At the ML-RPBE level, the (170) face of orthorhombic Sc₂HfNi in Cmcm shows an adsorption energy of S by RPBE of -3.59 eV.